formula  space group  system  theory  result
orthorhombic TiMnGe  Pnma, No. 62  (101) facet  an ML model of the study of adsorption in HSE06 (starting from r2SCAN's structures)  hybrid-DFT (HSE06) adsorption energy for *O -2.51 eV
tetragonal YSc15Zr4  P4/mmm, No. 123  (110) facet  ML-r2SCAN  energy of oxygen adsorption with the regularized-restored SCAN (r²SCAN) functional -3.88 eV
tetragonal GdCo2Ge2  I4/mmm, No. 139  (001) facet  ML-r2SCAN  energy of chlorine adsorption with the regularized-restored SCAN (r²SCAN) functional -2.56 eV
rhombohedral Ta4V9  R-3m, No. 166  (0001) facet  ML-RPBE  ΔE_ads(CO) at the RPBE level -2.73 eV